compound  symmetry  method  mean phonon frequency [cm-1]
tetragonal SnNi8Ga2NbZr10  #99  ML-r2SCAN  152
tetragonal Zr7RaSiO17  #88  ML-r2SCAN  380
cubic MnHf6SeS15  #216  ML-r2SCAN+rVV10  206
Te2Pt3W3C2O16  C2/c  ML-r2SCAN  427
GdBiTeO6  P-31c  ML-r2SCAN+U  331
CaAl2O4  P21/c  ML-r2SCAN  439
trigonal TiSO7Se  #147  ML-r2SCAN  462
hexagonal Bi5MgGa3  #193  ML-r2SCAN+rVV10  89
AgSr3RuO6  R-3c  ML-r2SCAN  268
Sn2SeO6  P-1  ML-r2SCAN+rVV10  369
monoclinic Mg2CaC3S6O3  #15  ML-r2SCAN  400
monoclinic AuPt2Na2  #15  ML-r2SCAN  122
orthorhombic Ga2BaO4  #62  ML-r2SCAN  320
triclinic BiP5  #2  ML-r2SCAN+rVV10  250
LaFe3O4  P42/m  ML-r2SCAN  286
RbSn2Br5  I4/mcm  ML-r2SCAN+rVV10  82